Estimates for ideal, clean interfaces

| Formula | Theory | Remark | W_sep [J m-2] |
|---|---|---|---|
| BaNb4O6(001) (P4/mmm)/KHoS2(10-14) (R-3m) stack | ML-predicted r2SCAN+rVV10 | this method failed a lab check: work of separation | 1.5 |
| Lu(0001) (P6_3/mmc)/Y2BiO2(101) (I4/mmm) stack | ML-predicted r2SCAN+rVV10 | - | 2.33 |